Task: estimate the ML-r²SCAN+rVV10 result for the face-centered cubic Pt(110)/trirutile-type MgTa2O6(100) interface (remark: this method failed a lab check).
Answer: work of interfacial separation 1.08 J/m^2

Q: What does ML-r²SCAN+rVV10 give for the tetragonal Zr3GeO8(101)/cubic LaRu2(110) interface (remark: this method failed a lab check)?
A: The work of interfacial separation is 2.79 J/m^2.

Q: What does ML-r²SCAN+rVV10 give for the A15 W(100)/cubic LaB6(111) interface (remark: this method failed a lab check)?
A: The work of interfacial separation is 3.35 J/m^2.

Task: estimate the ML-r²SCAN+rVV10 result for Pm-3m ErMg(110) on R-3c Ga2O3(01-12), fit 2 (remark: this method failed a lab check).
Answer: work of interfacial separation 3.07 J/m^2

Q: What does ML-r²SCAN+rVV10 give for the orthorhombic Ru5Si3(110)/tetragonal CuInS2(110) interface (remark: this method failed a lab check)?
A: The work of interfacial separation is 2.21 J/m^2.

Task: estimate the ML-r²SCAN+rVV10 result for the α-B6O(0001)/rhombohedral UO2F2(0001) interface (remark: this method failed a lab check).
Answer: work of interfacial separation 1.76 J/m^2

Task: estimate the ML-r²SCAN+rVV10 result for the hexagonal Nd(0001)/tetragonal Mo5Ge3(100) interface (remark: this method failed a lab check).
Answer: work of interfacial separation 2.88 J/m^2

Task: estimate the ML-r²SCAN+rVV10 result for the FeSi-type PdGa(100)/cubic Si(100) interface (remark: this method failed a lab check).
Answer: work of interfacial separation 2.19 J/m^2

Task: estimate the ML-r²SCAN+rVV10 result for Im-3m Mo(110) on P63mc AlN(10-10) (remark: this method failed a lab check).
Answer: work of interfacial separation 2.79 J/m^2

Task: estimate the ML-r²SCAN+rVV10 result for F-43m YNiSb(110) on I4/mmm Ba2HfS4(001) (remark: this method failed a lab check).
Answer: work of interfacial separation 0.96 J/m^2

Q: What does ML-r²SCAN+rVV10 give for P63/mmc Ho(10-10) on Cmce BaB2Se6(001) (remark: this method failed a lab check)?
A: The work of interfacial separation is 3.07 J/m^2.

Task: estimate the ML-r²SCAN+rVV10 result for R-3m AgScO2(11-20) on P63mc AlN(10-10) (remark: this method failed a lab check).
Answer: work of interfacial separation 2.11 J/m^2